Learned estimates of DFT results for known or invented materials (not simulated directly)

We ran ML-r2SCAN with HSE06 band edges on a Te-on-Se antisite defect in Sc2SeTe2 in Immm, No. 71 (Δμ at the growth limit of lowest defect ΔHf) (remark: further charges may be stable) and found that its energy of formation for net charge +2 with the electron chemical potential at the VBM is 1.18 eV.

We ran ML-r2SCAN with HSE06 band edges on a Sb vacancy in Hg2SnSiSb4 in I-4, No. 82 (Δμ at the growth limit of lowest defect ΔHf) (remark: further charges may be stable) and found that its energy of formation for net charge +2 with the electron chemical potential at the VBM is 2.06 eV.

We ran ML-r2SCAN+rVV10 with HSE06 band edges on interstitial Ga in K3Ga2As3 in P21/m (in the growth that favours it most) (remark: further charges may be stable) and found that its energy of formation for net charge +2 with the electron chemical potential at the VBM is 1.17 eV.

When a Se-for-S substitution in PS2 in P21, No. 4 (Δμ at the growth limit of lowest defect ΔHf) is calculated with ML-r2SCAN+rVV10 with HSE06 band edges (remark: further charges may be stable), the energy of formation for net charge +2 with the electron chemical potential at the VBM is 0.40 eV.

We ran ML-r2SCAN+rVV10 with HSE06 band edges on S vacancy in Mg2HgS3 in Cc (in the growth that favours it most) (remark: further charges may be stable) and found that its energy of formation for net charge +2 with the electron chemical potential at the VBM is -0.70 eV.

When a Cs vacancy in CsLaMgTe3 in Cmcm, No. 63 (Δμ at the growth limit of lowest defect ΔHf) is calculated with ML-r2SCAN+rVV10 with HSE06 band edges (remark: further charges may be stable), the energy of formation for net charge +2 with the electron chemical potential at the VBM is 1.40 eV.

We ran ML-r2SCAN with HSE06 band edges on Rh on Al's site in Ca3AlN3 in P21/c (in the growth that favours it most) (remark: further charges may be stable) and found that its energy of formation for net charge +2 with the electron chemical potential at the VBM is -0.25 eV.

When an O vacancy in CaZnO2 in P3m1, No. 156 (Δμ at the growth limit of lowest defect ΔHf) is calculated with ML-r2SCAN+rVV10 with HSE06 band edges (remark: further charges may be stable), the energy of formation for net charge +2 with the electron chemical potential at the VBM is -3.15 eV.